Estimated by a model fitted to DFT

monoclinic HfO2 [P21/c], vacancy of O next to interstitial Li by ML-estimated HSE06 (remark: shallow levels aren't counted) → E_C − ε(+3/+1) 2.29 eV
wurtzite AlN, Ba_Al-Br_N pair by ML-predicted HSE06 (remark: shallow levels aren't counted) → depth of the +1/-1 level below the CBM 0.81 eV
α-quartz SiO2, single As atom replacing O immediately neighbouring a single C atom replacing Si by estimated HSE06 (remark: shallow levels aren't counted) → depth of the +1/0 level below the CBM 4.41 eV
theta-Al2O3, extra, interstitial aluminum atom next to interstitial aluminum by estimated HSE06 (remark: shallow levels aren't counted) → CBM-referenced depth of ε(0/-1) 0.09 eV
beta-Si3N4, single Si vacancy in the first coordination shell of Br on the N sublattice by ML-predicted HSE06 (remark: shallow levels aren't counted) → -3/-4 transition level relative to the CBM (downward) 0.52 eV
4H-SiC, Zn atom occupying a C site beside a Pd_Si substitution by ML-predicted HSE06 (remark: shallow levels aren't counted) → E_C − ε(-1/-2) 1.16 eV
rutile TiO2, Cu on Ti's site next to Mg on Ti's site by ML-estimated HSE06 (remark: shallow levels aren't counted) → -4/-5 transition level relative to the CBM (downward) 1.37 eV
bixbyite In2O3, Mg_In-S_O complex by estimated HSE06 (remark: shallow levels aren't counted) → transition level below conduction band (+1/-1) 0.46 eV
diamond cubic Si [Fd-3m], complex of sulfur substituting for silicon and interstitial beryllium by ML-predicted HSE06 (remark: shallow levels aren't counted) → E_C − ε(+1/0) 0.4 eV